| compound | space group | theory | conduction spin splitting coefficient α [eV Å] |
|---|---|---|---|
| Na2Sb5O3(SeCN)2F9 | P-1 | ML-r2SCAN with spin–orbit coupling | 0.0000 |
| orthorhombic BaSn3S4 | Cmcm, no. 63 | ML-r2SCAN with spin–orbit coupling | 0.0000 |